Surrogate-model predictions

At the estimated r2SCAN+rVV10 level, P4/mmm MnIr(101) on Fm-3m ScAs(100) shows an ideal work of separation of 2.5 J m⁻².
According to estimated r2SCAN+rVV10, Mo(110) on a BaS(100) substrate (remark: this method failed a lab check: work of separation) has an ideal work of separation of 1.2 J m⁻².
According to estimated r2SCAN+rVV10, Pd(110) on a Cu₃VS₄(110) substrate (remark: this method failed a lab check: work of separation) has an ideal work of separation of 2.2 J m⁻².
According to estimated r2SCAN+rVV10, the Hf(0001)/Y-terminated YB₂(11−21) (aluminium diboride type) interface (remark: this method has passed no lab check, and failed one on pairs that react) has an ideal work of separation of 2.4 J m⁻².